Surrogate-model predictions

ML-predicted r2SCAN+rVV10 run on fcc Cu(110)/L12 VRh3(111) stack finished: work of separation = 3.57 J/m²
ML-predicted r2SCAN+rVV10 run on Ir(111) deposited on TiSi(210) (remark: this method has passed no lab check, and failed one on pairs that react) finished: work of separation = 4.64 J/m²
ML-predicted r2SCAN+rVV10 run on D88 Ti5Si3(10-10)/hexagonal AlN(10-10) stack (remark: this method failed a lab check: work of separation) finished: work of separation = 2.74 J/m²
ML-predicted r2SCAN+rVV10 run on CrB-type NiB(111)/hexagonal Sc5Ge3(10-10) stack finished: work of separation = 3.17 J/m²
ML-predicted r2SCAN+rVV10 run on tetragonal SrMoO4(101)/rhombohedral MoS2(0001) stack finished: work of separation = 0.33 J/m²
ML-predicted r2SCAN+rVV10 run on pyroxene-type BiGaO3(001)/monoclinic ScAl3N4(010) [wurtzite (11-20)] stack finished: work of separation = 2.29 J/m²
ML-predicted r2SCAN+rVV10 run on hexagonal VP(10-10)/tetragonal WB(001) stack finished: work of separation = 3.87 J/m²
ML-predicted r2SCAN+rVV10 run on body-centered cubic Nb(100)/cubic FeSi(100) stack (remark: this method failed a lab check: work of separation) finished: work of separation = 4.41 J/m²
ML-predicted r2SCAN+rVV10 run on monoclinic Zn2V2O7(021)/tetragonal InGaSb2(100) [zincblende (110)] stack finished: work of separation = 0.7 J/m²
ML-predicted r2SCAN+rVV10 run on NaCl-type GdSb(100)/α-W(110) stack finished: work of separation = 3.11 J/m²
ML-predicted r2SCAN+rVV10 run on orthorhombic FeAl3Si2(100)/orthorhombic FeSe2(001) stack (remark: this method failed a lab check: work of separation) finished: work of separation = 1.91 J/m²
ML-predicted r2SCAN+rVV10 run on I4/mmm TaNi2(112) on Cmcm TaB(010) finished: work of separation = 6.16 J/m²